Estimates, from a fitted model

Columns: ML-estimated fundamental gap [electron-volts]; ML-estimated hardness [gigapascals]
Rb2NiTe10, 0.61 1.12
Tl2Zn3Te4, 1.39 1.01
CsCl0.96H0.04, 7.92 0.237
Fe2P7I6Cl21, 2.52 0.96
H0.05Li0.95Ge2N3, 3.96 13.3
Zn0.08Cd0.92Te0.96Se0.04, 1.52 0.76
CsCuI5Pb, 1.95 0.65
La9LiO15Pb, 4.34 6.3
Ca2Co0.1Cu0.9TeO6, 2.64 8.1
K0.85Cs0.15AlS2, 4.38 1.31
Pd2BiS2I3, 1.09 1.12
RbPd2Te3, 0.73 1.14
HHf2(AsO4)3, 5.18 5.9
Sn0.9Y0.1O2, 4.09 11.7
GeSe0.6S0.4, 1.33 1.29
MoPtO4, 1.46 7.6
NaH6C3SO6, 4.21 1.24
Si3Nd4O4, 0.77 7.2
Si0.91Al0.09, 0.88 8.6
In0.15Ga0.85As, 1.19 5.9
CaC2O4 (calcium oxalate), 4.31 3.11
BaTaNTe2, 0.56 2.75
CaAl6S10, 3.68 3.67
Sb2Se2.95S0.05, 1.15 0.80